The following values are all machine-learning estimates of the named functional's results, rather than calculations or measurements. Some random noise has been added.

Evaluating the energy of segregation (dopant at the optimal interface site minus dopant in the semiconductor) for carbon substituting for Si at the trivanadium silicide/SiGe(100) interface (remark: an idealized interface) with estimated r²SCAN gives -1.73 eV.
Method: estimated r²SCAN; property: solute segregation energy (energy with the dopant at its preferred interface site less that with it in the semiconductor); structure: nickel antimonide (NiAs type) on silicon(100) with one nickel atom in an interstitial position at the interface (remark: an idealized interface); value: -2.05 eV.
When substitutional aluminum at the interface of germanium(110) with an overlayer of titanium nitride (remark: an idealized interface) is treated with estimated r²SCAN, the segregation energy (negative when the best interface site is more stable than a site inside the semiconductor) is -0.7 eV.
Estimated segregation energy (final minus initial energy as the dopant leaves the semiconductor interior for the best interface site) for interstitial scandium sitting between the yttrium (hcp) film and the germanium(100) surface (remark: an idealized interface) (estimated r²SCAN): -1.96 eV.
For lithium at an interstitial site at the interface of titanium disilicide (C54) on SiGe(110) (remark: an idealized interface), we find the estimated r²SCAN best-site segregation energy to be -1.3 eV.
